Estimated by a model fitted to DFT

When a Ca–Cl defect pair (Ca_Ga–Cl_i) in monoclinic Ga2O3 is calculated with ML-estimated HSE06, the pairing energy for (Ca_Ga-Cl_i)²⁻ formed from Ca_Ga⁻ + Cl_i⁻ (positive means attraction) is 0.28 eV.
We ran estimated HSE06 on Al on Si's site next to Re on Si's site in Si2N2O in Cmc21 and found that its pairing energy for (Al_Si-Re_Si)⁻ formed from Al_Si⁻ + Re_Si⁰ (positive means attraction) is 0.14 eV.
We ran estimated HSE06 on Cl on O's site next to P on O's site in wurtzite ZnO in P63mc and found that its pairing energy for (Cl_O-P_O)⁺ formed from Cl_O⁺ + P_O⁰ (positive means attraction) is 0.14 eV.
We ran estimated HSE06 on Si on C's site next to interstitial K in C in Fd-3m and found that its pairing energy for neutral defects (positive means attraction) is -0.19 eV.
When an O–Ni defect pair (O_Ge–Ni_i) in zincblende SiGe (ordered alloy structure) is calculated with ML-estimated HSE06, the pairing energy for Fermi level in the middle of the gap (positive means attraction) is 0.98 eV.
We ran ML-estimated HSE06 on a Hf–Sn defect pair (HfZr–SnZr) in monoclinic ZrO2 in P21/c, No. 14 and found that its pairing energy for (Hf_Zr-Sn_Zr)²⁻ formed from Hf_Zr⁰ + Sn_Zr²⁻ (positive means attraction) is 0.01 eV.
We ran ML-HSE06 on N on Si's site next to interstitial Co in diamond cubic Si in Fd-3m and found that its pairing energy for (N_Si-Co_i)⁰ formed from N_Si⁻ + Co_i⁺ (positive means attraction) is 1.57 eV.
When Cd on Zr's site next to F on O's site in HfZrO4 in Pc (an ordered alloy) is calculated with surrogate HSE06, the pairing energy for Fermi level at the conduction band minimum (positive means attraction) is 0.82 eV.
When a C–H defect pair (C_i–H_i) in α-quartz GeO2 is calculated with surrogate HSE06, the pairing energy for (C_i-H_i)⁻ formed from C_i⁰ + H_i⁻ (positive means attraction) is 2.87 eV.
When a H–Mn defect pair (H_i–Mn_i) in β-Si3N4 is calculated with surrogate HSE06, the pairing energy for (H_i-Mn_i)³⁺ formed from H_i⁺ + Mn_i²⁺ (positive means attraction) is -1.16 eV.
We ran ML-HSE06 on As on N's site next to interstitial Na in wurtzite GaN in P63mc and found that its pairing energy for (As_N-Na_i)⁺ formed from As_N⁰ + Na_i⁺ (positive means attraction) is 0.26 eV.
We ran surrogate HSE06 on Al on Si's site next to N on O's site in alpha-quartz SiO2 in P3221 and found that its pairing energy for (Al_Si-N_O)⁺ formed from Al_Si⁰ + N_O⁺ (positive means attraction) is 1.93 eV.
We ran ML-predicted HSE06 on Nb on Mg's site next to Ti on Mg's site in MgO in Fm-3m and found that its pairing energy for (Nb_Mg-Ti_Mg)²⁺ formed from Nb_Mg⁺ + Ti_Mg⁺ (positive means attraction) is -0.22 eV.
We ran ML-predicted HSE06 on a Sn–Ti defect pair (SnGa–TiGa) in GaAs and found that its pairing energy for Fermi level at the valence band maximum (positive means attraction) is -0.26 eV.
When a Mg–vacancy defect pair (MgSi–VSi) in zircon (ZrSiO4) is calculated with ML-estimated HSE06, the pairing energy for (Mg_Si-V_Si)⁻ formed from Mg_Si⁻ + V_Si⁰ (positive means attraction) is 1.25 eV.
We ran ML-predicted HSE06 on interstitial Co next to interstitial H in 4H-SiC in P63mc and found that its pairing energy for (Co_i-H_i)⁺ formed from Co_i⁺ + H_i⁰ (positive means attraction) is 1.37 eV.